Machine-learning estimates, not calculations

ferroelectric orthorhombic HfO2, F at an interstitial site next to the In_Hf substitutional defect by estimated HSE06 → binding energy of the neutral pair 0.96 eV
wurtzite ZnO, Mg_Zn substitutional defect with a single Lu atom replacing Zn as its nearest neighbour by surrogate HSE06 → binding energy (positive if they attract) (between neutral defects) 0.01 eV
crystalline InGaZnO4, with Ga and Zn ordered in rows, Mn atom occupying a Ga site paired with a Mn atom at an interstitial site by surrogate HSE06 → binding energy (positive if they attract) (Mn_Ga(+1) + Mn_i(+2) → Mn_Ga–Mn_i(+3)) 0.29 eV
4H-SiC (P63mc), Br-on-Si substitution directly beside Be occupying one Si site by ML-estimated HSE06 → charge-conserving binding energy for Be_Si(-1) + Br_Si(+1) → Be_Si–Br_Si(0) 1.93 eV
rutile SnO2 (P42/mnm), single Br atom replacing O paired with the Li_Sn substitutional defect at nearest-neighbour distance by ML-HSE06 → reaction energy gain for Br_O(+1) + Li_Sn(-2) → Br_O–Li_Sn(-1) 2.63 eV
α-quartz SiO2, complex of a missing Si atom and an extra, interstitial Cu atom by estimated HSE06 → energy gain upon v_Si(-1) + Cu_i(+1) → v_Si–Cu_i(0) 4.48 eV
zinc-blende GaAs (F-43m), nearest-neighbor pair of a Sc atom occupying a Ga site and a C_As substitution by surrogate HSE06 → neutral complex dissociation energy 0.19 eV
orthorhombic Si2N2O, C_N-Cu_i complex by estimated HSE06 → binding energy with pair and constituents neutral 4.02 eV
rutile TiO2, La_Ti substitution next to Nb at a Ti site by ML-predicted HSE06 → binding energy of the complex formed via La_Ti(+1) + Nb_Ti(+1) → La_Ti–Nb_Ti(+2) 0.02 eV
beta-Ga2O3, Ga monovacancy and Se at a site normally held by O side by side by ML-HSE06 → pair binding energy (Se_O(0) + v_Ga(-3) → Se_O–v_Ga(-3)) 0.98 eV
wurtzite AlN, Cd_Al substitutional defect with the Li interstitial as its nearest neighbour by ML-HSE06 → pair binding energy at total charge +1 0.28 eV
diamond-cubic Ge, Al_Ge-Te_Ge complex by estimated HSE06 → binding energy associated with Al_Ge(-1) + Te_Ge(+2) → Al_Ge–Te_Ge(+1) 0.84 eV
beta-Si3N4, Hf_Si-In_Si complex by ML-HSE06 → binding energy (attraction positive) for Hf_Si(-2) + In_Si(-1) → Hf_Si–In_Si(-3) -0.75 eV
monoclinic ZrO2, Cu_Zr-Nb_Zr complex by ML-estimated HSE06 → binding energy (positive if they attract) (Cu_Zr(-3) + Nb_Zr(0) → Cu_Zr–Nb_Zr(-3)) 0.24 eV
alpha-GaN, P occupying one N site directly beside one Hf atom in place of a host Ga atom by ML-predicted HSE06 → binding energy for E_F pinned at mid-gap -0.22 eV
α-Al2O3, Li on the Al sublattice and a single Ga atom replacing Al on neighbouring sites by estimated HSE06 → binding energy associated with Ga_Al(0) + Li_Al(+2) → Ga_Al–Li_Al(+2) -0.04 eV
hafnon, HfSiO4, substitutional Mg on the Hf site in the first coordination shell of substitutional In on the Hf site by estimated HSE06 → binding energy of the complex formed via In_Hf(0) + Mg_Hf(+1) → In_Hf–Mg_Hf(+1) 0.49 eV
diamond, interstitial Cr next to interstitial Ni by ML-HSE06 → binding energy (positive if they attract) (Cr_i(0) + Ni_i(0) → Cr_i–Ni_i(0)) 2.65 eV
rhombohedral LaAlO3 (R-3c), Ge_Al-Mo_Al complex by ML-predicted HSE06 → pair binding energy for a Fermi level at the valence band's top -0.36 eV
hexagonal La2O3, Ca on the La sublattice next to Ga substituting for La by surrogate HSE06 → binding energy for Ca_La(-1) + Ga_La(-2) → Ca_La–Ga_La(-3) -0.07 eV